Fe3Sn3Te2Se2S2 [C2/c] by ML-r2SCAN+rVV10 → CBM effective mass 1.60 m_0
Rb4LuNO6 [P-6], (24-61) surface, from the bulk band edges by ML-r2SCAN+U → valence band maximum below the vacuum level 2.82 eV
AgCu2PS4 [Pmn2_1], thulium at the copper position by ML-HSE (remark: further charges may be stable; 4f levels left out) → charge-state transition level (+/0) referenced to the VBM 1.37 eV
Ba3B4O9 [P4212], at 300 K by ML-r²SCAN → lattice thermal conductivity without isotope scattering 1.31 W/m·K